Tl₃Ta(O₂)₄ (space group I4̄2m) by ML-DD-r2SCANH with spin-orbit coupling → estimated band gap 1.64 eV
In2HgGe2Pb2S6 (space group P-3m1) by ML-DD-RSH-CAM with spin-orbit coupling → estimated band gap 0.89 eV
Cd₂ScSbO₆ (space group R3) by an ML model of an optimally tuned hybrid with spin-orbit coupling → estimated band gap 4.23 eV
K₂OsCl₄F₂ (space group Cm) by ML-hybrid DFT (HSE06) → estimated band gap 2.09 eV
Zn2ScSbO6 (space group I4/m) by ML-hybrid DFT (HSE06) → estimated band gap 4.25 eV
BaYCuTeSe₂ (space group Cmcm) by ML-hybrid DFT (HSE06) → estimated band gap 1.39 eV
AlSiS₃ (space group R3̄) by ML-hybrid DFT (HSE06) → estimated band gap 3.30 eV
Er₆IrI₁₀ (space group P1̄) by ML-hybrid DFT (HSE06) (remark: 4f levels left out) → estimated band gap 0.48 eV
Rb3N2F9 (space group P321) by ML-hybrid DFT (HSE06) → estimated band gap 6.04 eV
CdAg2Br2Cl2 (space group C2/m) by ML-hybrid DFT (HSE06) → estimated band gap 3.02 eV
Bi₃Pt₃O₁₁ (space group Pn3̄) by ML-hybrid DFT (HSE06) → estimated band gap 0.00 eV
WAl5O9 (space group P-3) by ML-hybrid DFT (HSE06) → estimated band gap 2.88 eV
Tl₂Hf(NO₃)₂ (space group R3̄m) by ML-hybrid DFT (HSE06) → estimated band gap 3.81 eV
MgCrTa₂N₄ (space group Cmcm) by ML-hybrid DFT (HSE06) → estimated band gap 0.00 eV
NaLi₅Nb₂Si₈O₂₄ (space group P1) by ML-hybrid DFT (HSE06) → estimated band gap 5.49 eV
Pr(OH)3 (space group P63/m) by ML-hybrid DFT (HSE06) (remark: 4f levels left out) → estimated band gap 5.33 eV
Rb₂NbSbO₆ (space group Fm3̄m) by ML-hybrid DFT (HSE06) → estimated band gap 3.85 eV
RbBaSbO4 (space group Pnma) by ML-HSE06+D3 → estimated band gap 4.77 eV
Nd₃Ag₃Sb₄Se₉ (space group C2/c) by ML-hybrid DFT (HSE06) (remark: 4f levels left out) → estimated band gap 1.00 eV
Ba₂SnSbTe₅ (space group Cmc2₁) by ML-hybrid DFT (HSE06) → estimated band gap 0.00 eV
PtSn₃Se₆ (space group R3̄) by ML-hybrid DFT (HSE06) → estimated band gap 0.00 eV
Tl₂TeS₆ (space group P312) by ML-hybrid DFT (HSE06) → estimated band gap 1.09 eV
Ag3Mg2TaO6 (space group C2/m) by ML-hybrid DFT (HSE06) → estimated band gap 2.94 eV
Mg₂(Ru₂O₅)(RuO₃) (space group P1̄) by ML-GW (G₀W₀@r2SCAN) → estimated band gap 1.04 eV